Estimates, from a fitted model

# ML-estimated bandgap [electronvolts]; ML-estimated atomic volume Ω [Å³]; ML-estimated coefficient of linear thermal expansion [10⁻⁶/K]; ML-estimated compression modulus [GPa]; ML-estimated shear modulus [GPa]
Cd0.23Zn0.77O [Fm-3m]: 3.14 11.03 13 163 56
RbScGeS4: 2.58 25.4 18 26.5 14.9
Rb2KEu0.94Sr0.06Cl6: 2.97 33.8 27 17.7 8.2
LaFeSSe2O3: 1.89 19.09 10 49.1 22.9
Ag5As3P4S15: 2.33 21.9 17 20.9 11.1
Na5CoSe4: 1.70 24.8 26 27.5 11.9
Cs2Zn3(P2O7)2: 6.08 16.06 17 29.1 18.5
AgTe2O6: 2.54 13.07 10 91 45.8
Tl2SeBr6: 2.04 31.3 36 19.3 8.4
La0.64Ga0.36As: 0.44 25.1 12 72 38.9
SrTeCo4·2H2O: 1.24 11.85 17 53 33.0
P0.92O0.08: 1.50 21.5 13 22.4 16.3
Hf0.5Zr0.5TlCuS3: 1.18 21.2 13 48.9 26.9
Sr2YScSe5: 1.94 26.5 13 50 28.1
Na2HfSeO6: 3.82 11.84 14 111 68
Sr2SiSe4: 2.94 28.0 16 35.2 17.6
CuIn0.74Al0.26S2: 1.78 20.4 9 75 27.9
Tl0.25Rb0.75GaS2: 2.87 26.5 19 26.6 14.1
Gd0.41CuW0.59O2: 1.80 12.53 9 140 52
Ga4N3P: 2.35 13.35 4.7 157 94
BeH4C3O0.1N1.9F3: 5.05 9.82 26 13.9 8.4
Na0.8Li0.2Ru2O4: 0.16 10.97 11 139 48.2
LaSnPSe: 0.63 26.3 12 57 28.4
CdSc2S0.22Se3.78: 1.64 24.8 9 70 22.4